Estimates from a network trained on simulations.

Task: estimate the ML-r2SCAN result for Fe5B4MoPd5Pt [Pbam, #55].
Answer: predicted band gap 0.00 eV

Q: What does ML-RPBE give for the (010) surface of mercury tantalum oxide HgTa2O6 [P2_1/c, #14]?
A: The E_ads(H) from RPBE is -0.22 eV.

Q: What does ML-r2SCAN+rVV10 give for non-crystalline 82.4GeO2·10.6B2O3·7.1P2O5 (remark: a learned potential made the glass)?
A: The Young's modulus E is 44.2 GPa.

Q: What does ML-r2SCAN+U give for CrFe6As3P4O28 [P-1, #2] (remark: without LO-TO splitting)?
A: The top zone-centre optical mode is 1162 cm⁻¹.

Q: What does an ML model of the study of a defect (r2SCAN, against HSE06's band edges) give for Si_B in BP [F-43m, #216] (remark: further charges may be stable)?
A: The formation energy of the defect with the Fermi level at mid-gap, under growth conditions that favour it is 1.37 eV.

Q: What does an ML model of the study of adsorption in HSE06 (starting from r2SCAN's structures) give for the (001) surface of Ti3C2N [Immm, #71]?
A: The adsorption energy E_ads of H at the HSE06 level is -0.11 eV.

Q: What does ML-HSE06 give for Ga24TiGe5O48 [P1, #1]?
A: The total (electronic + ionic) dielectric constant is 12.2.

Q: What does ML-r2SCAN give for CsCu(TeO4)2 [P-1, #2]?
A: The hole effective mass is 5.0 m_0.